Estimates for ideal, clean interfaces

{"compound": "γ′-Cu₃Al (100) on a bcc Mo (110) substrate", "method": "ML-estimated r2SCAN+rVV10", "ideal work of separation [J/m2]": 4.05}
{"compound": "cubic LaTe (100) on a cubic Ta₃Al₂C (100) substrate", "method": "ML-estimated r2SCAN+rVV10", "ideal work of separation [J/m2]": 1.88}
{"compound": "NiAl (110)/Al-terminated Ti₂AlN (0001) (211 MAX type)", "method": "ML-estimated r2SCAN+rVV10", "remark": "this method has passed no lab check, and failed one on pairs that react", "ideal work of separation [J/m2]": 2.98}
{"compound": "orthorhombic KAuO₂ (001) on a rhombohedral RbTmO₂ (0001) substrate", "method": "ML-estimated r2SCAN+rVV10", "ideal work of separation [J/m2]": 0.71}
{"compound": "monoclinic Ni₃Sn₄ (100) on a cubic Si (110) substrate", "method": "ML-estimated r2SCAN+rVV10", "remark": "this method failed a lab check: work of separation", "ideal work of separation [J/m2]": 2.99}
{"compound": "hexagonal Hf (0001) on an orthorhombic AuSn₄ (110) substrate", "method": "ML-estimated r2SCAN+rVV10", "ideal work of separation [J/m2]": 2.91}
{"compound": "cubic ScAl₃ (100) on a tetragonal TaMoN (001) substrate", "method": "ML-estimated r2SCAN+rVV10", "ideal work of separation [J/m2]": 1.8}
{"compound": "hexagonal MnAs (101̄0) on an orthorhombic V₂B₃ (010) substrate", "method": "ML-estimated r2SCAN+rVV10", "ideal work of separation [J/m2]": 2.94}